Surrogate-model predictions.

At the ML-r2SCAN+rVV10 with HSE06 band edges level, a Na self-interstitial in sodium terbium selenide NaTbSe2 in R-3m, #166 (remark: further charges may be stable; 4f levels left out) shows an ε(0/+) − E_v of 2.6 eV.
At the ML-r2SCAN with HSE06 band edges level, W on Ta's site in BaTaF7 in Pa-3 (remark: further charges may be stable) shows an ε(0/+) − E_v of 4.9 eV.
At the ML-r2SCAN with HSE06 band edges level, Th replacing W in rhombohedral lanthanum tungsten nitride (remark: further charges may be stable) shows an ε(0/+) − E_v of 0.4 eV.
According to ML-DFT-HSE06, Dy on the Na site in sodium dysprosium selenide NaDySe2 in R-3m, #166 (remark: further charges may be stable; 4f levels left out) has an ε(0/+) − E_v of 2.7 eV.
At the ML-r2SCAN with HSE06 band edges level, a B self-interstitial in Si2B7P7 in R3m, #160 (remark: further charges may be stable) shows an ε(0/+) − E_v of 0.8 eV.
At the ML-DFT-HSE06 level, an O self-interstitial in Zr2Zn6Re2PdO18 in R3m, #160 (remark: further charges may be stable) shows an ε(0/+) − E_v of 0.6 eV.
According to ML-DD-RSH-CAM, C replacing O in calcium titanium tungsten oxide CaTiWO6 in P312, #149 (remark: further charges may be stable) has an ε(0/+) − E_v of 4.2 eV.
At the ML-DD-RSH-CAM level, P on the Sb site in Mg3SbP in P21/m, #11 (remark: further charges may be stable) shows an ε(0/+) − E_v of 0.0 eV.
According to ML-DFT-HSE06, a Mg self-interstitial in ordered Mg0.5Cd0.5SnP2 in I-4, #82 (remark: further charges may be stable) has an ε(0/+) − E_v of 1.6 eV.
According to ML-r2SCAN+rVV10 with HSE06 band edges, Na replacing Hg in ordered Hg0.25Cd0.75S in P-43m, #215 (remark: further charges may be stable) has an ε(0/+) − E_v of 0.1 eV.
At the ML-DD-RSH-CAM level, F vacancy in Pd2PbSe3F18 in P-43m (remark: further charges may be stable) shows an ε(0/+) − E_v of 3.4 eV.
At the ML-r2SCAN with HSE06 band edges level, Sn on the Ba site in barium calcium tin selenide Ba2CaSnSe4 in P2/m, #10 (remark: further charges may be stable) shows an ε(0/+) − E_v of 0.3 eV.
According to ML-r2SCAN+rVV10 with HSE06 band edges, Be on the O site in Be(NO3)2 in P-1, #2 (remark: further charges may be stable) has an ε(0/+) − E_v of 2.0 eV.
According to ML-r2SCAN with HSE06 band edges, S replacing N in Hf3N4 (hafnium(IV) nitride) in I-43d, #220 (remark: further charges may be stable) has an ε(0/+) − E_v of 1.9 eV.
According to ML-DFT-HSE06, vanadium replacing Ga in ordered AgGaSe0.5S1.5 in C2, #5 (remark: further charges may be stable) has an ε(0/+) − E_v of 0.3 eV.
At the ML-r2SCAN with HSE06 band edges level, I on O's site in LiC2O2 in C2/m (remark: further charges may be stable) shows an ε(0/+) − E_v of 1.9 eV.